Estimated by a model fitted to DFT

Formula, Theory, Work of separation [J/m²]
tetragonal NbTe4 (100) with a rock-salt NbN (100) overlayer, ML-estimated r2SCAN+rVV10, 1